# Values estimated by a neural network for real and hypothetical materials

At the ML model of a learned potential level, a-(MgO)₀.₇₇(TiO₂)₀.₂₃ shows a mass density ρ_m of 3.44 g/cm^3. According to ML-r2SCAN+U, Cs₂KPu₃O₁₂ in R-3m has an electron band mass of 3.6 m₀. According to ML-r2SCAN, a (001)-oriented surface of Ag₂Cr₃NbS₈ in P2/m has an ionisation energy of 4.67 eV. At the ML-r2SCAN+rVV10 level, Fm-3m NaCl(110) on I41/amd TiO2(101) (remark: this method failed a lab check) shows a work of separation of 0.54 J/m2. According to ML-BEEF-vdW, on RPBE's structures, the (100) surface of Ti4Sn2N in I4/mmm has an O adsorption energy (BEEF-vdW) of -2.67 eV. At the ML-r2SCAN+rVV10 level, ordered Cs₂Te₀.₅Se₀.₅ in P4/mmm shows a valence-band hole effective mass of 3.4 m₀. At the ML-r2SCAN level, AgAs₂O₆ in C2/m shows an electron band mass of 1.67 m₀. At the ML-r2SCAN level, Mn2Pd2Pt in Immm shows a heat of formation of -0.51 eV per atom. According to ML-r2SCAN+rVV10, the IrO₂(100)/Pb(001) interface (remark: this method failed a lab check) has a work of separation of 1.92 J/m2. At the ML-r2SCAN level, Sb₂Te₅ in P-6m2 shows an incompressibility of 18.5 GPa. According to ML-r2SCAN with HSE06's shift, amorphous Sc89La11 oxide (remark: a learned potential made the glass; this method failed a lab check) has an estimated band gap energy by the Tauc method of 5.37 eV. At the ML-r2SCAN level, PtSbSe in P2₁3 shows an electron-phonon resistivity at 300 K of 51 μΩ-cm. According to ML-r2SCAN+rVV10, BaGd₂CrO₄P in I4/mcm has an estimated E_gap of 0.51 eV. At the ML-G0W0 with spin-orbit coupling level, BiSi2Se6 in P21 shows an estimated E_gap of 2.04 eV. At the ML-r2SCAN+rVV10 level, MgV₂O₆ in Cm shows a valence-band hole effective mass of 4.1 m₀. According to ML-r2SCAN, LaSm₂ZrScCuO₉ in R3 has an ε_s of 32.9.